At the ML-r²SCAN level, the (100) face of monoclinic MnAu3Zn in P2_1/m, monoclinic shows a work function Φ of 4.6 eV.

At the ML-r²SCAN with hybrid band edges level, the Si–a-Nd0.8Si0.2O1.6 interface (remark: a learned potential made the glass; this method failed a lab check; 4f levels left out) shows a conduction band offset (Nd0.8Si0.2O1.6 relative to Si) of 2.1 eV.

According to ML-r²SCAN, the (10-11) face of PdCrO2 delafossite has a surface energy of 1.9 J/m².

At the ML-r²SCAN level, Ta3Al8Os3Ru9Rh in R3m shows a bulk modulus B of 256 GPa.

According to ML-r²SCAN with hybrid band edges, the 4H-SiC–a-Si0.8Y0.2N1.27 interface (remark: a learned potential made the glass; this method failed a lab check) has a conduction band offset (Si0.8Y0.2N1.27 relative to 4H-SiC) of 1.0 eV.

At the ML-r²SCAN level, a single Ni ↔ Hf site swap in tetragonal Hf2MnAlNi7 in P4/mmm, tetragonal (charge: 0) shows an energy cost of swapping two nearby atoms of 1.8 eV.

According to ML-r²SCAN with HSE06 band edges, the Ca2In/O-terminated diamond (001) interface (remark: this method failed a lab check) has an n-SBH of 4.3 eV.

At the ML-HSE06+D3 level, orthorhombic NaPO3 in Pna2_1, orthorhombic shows a ΔEf of -2.3 eV atom⁻¹.

At the ML-r²SCAN+rVV10 level, Rb2HgO2 (001) covered by MgAl2O4 (100) (remark: this method failed a lab check) shows a work of separation of 1.0 J/m².

According to ML-r²SCAN+rVV10, Ni (110) covered by BaPd (010) (remark: this method failed a lab check) has a work of separation of 2.0 J/m².

At the ML-HSE06 + spin-orbit coupling level, the AlAs1−xSbx (x = 0.25)/AlxGa1−xAs (x = 0.4375) interface on InP(110) (remark: this method failed a lab check) shows an Ev(AlAs0.75Sb0.25) - Ev(Al0.4375Ga0.5625As) of -0.1 eV.

At the ML-r²SCAN level, a Zn3Au electrode on a-HfO2 (remark: a learned potential made the glass; this method failed a lab check) shows an effective gate work function φm,eff of 3.9 eV.